Rh5Ni6Al in No. 71
functional: ML-r2SCAN
mean acoustic wave velocity: 3.5 km/s